According to ML-r²SCAN, a largely disordered Al3Mg/ZrO2 gate stack (remark: a learned potential made the glass) has a unrelaxed work of separation of 2.28 J/m².

At the ML model of a dielectric-dependent hybrid + spin-orbit coupling level, the AgNbO3–BaSnxGe1−xO3 (x = 0.25) heterointerface on BaHf0.25Ti0.75O3(001) (remark: this method failed a lab check) shows an electron barrier from the first layer into the second of -1.26 eV.

According to ML-r²SCAN, Mg3Cr6B12MoAu2 in P6/mmm has a resistivity at 300 K of 48 μΩ cm.

At the ML-r²SCAN level, the orthorhombic intermetallic In3Ga11(100) surface in Immm, No. 71 shows a work function of 4.19 eV.